All results below come from a machine-learned surrogate that estimates what the named method would give; none is a calculation or measurement. Some random noise has been added.

Within the ML-HSE06 approximation, the binding energy (positive if they attract) (between neutral defects) for the Pd_Zn-F_i complex in zinc-blende SZn takes the value about 3.3 eV.
Question: For the (Nb_W–N_i) defect complex in 2H-tungsten diselenide, what is the binding energy Eb for neutral defects (isolated defects minus complex) in ML-HSE06? Answer: about 1.2 eV.
For a system consisting of the vacancy–gallium complex (V_As–Ga_Al) in zinc-blende AlAs, the ML-HSE06 complex binding energy (> 0 is attractive) for neutral pair from neutral constituents is 0.6 eV.
Evaluating the binding energy (neutral pair from neutral constituents, energy released on pairing) for Ba on Hf's site next to Li on Zr's site in HfZrO4 (Pc, an ordered alloy) with ML-HSE06 gives 1.1 eV.
We report the ML-HSE06 binding energy (positive if they attract) (between neutral defects) for an Al–Ba defect pair (Al_i–Ba_La) in hexagonal La2O3 (P-3m1) as about 4.62 eV.
Modelling the H-C pair (H_{O}–C_{O}) in ferroelectric orthorhombic hafnium dioxide with ML-HSE06, one finds that the Eb for neutral defects (isolated defects minus complex) is about 0.4 eV.
Here the association energy (energy released on pairing, with all species neutral) for an empty Mo lattice site directly beside the scandium-on-Mo substitution in single-layer MoSe2 is given by ML-HSE06 as about 0.73 eV.
